Values estimated by a neural network (not simulated directly).

formula  theory  remark  Young contact angle θY [°]
Co(0001)/B-terminated aluminium diboride-type ZrB2(0001) interface  ML-r2SCAN+rVV10  this method failed a lab check  10